Machine-learning estimates for materials that may not exist.

crystal & method & remark & ideal work of separation (W$_{sep}$) [J m⁻²] \\
\hline
Ag$_2$ZnSnS$_4$(001)/Nb$_3$Ge(100) interface & ML-r2SCAN+rVV10 & this method failed a lab check & 2.93 \\
I4/mmm NbGa3(112) on R-3c AlF3(10-11) & ML-r2SCAN+rVV10 & this method failed a lab check & 0.76 \\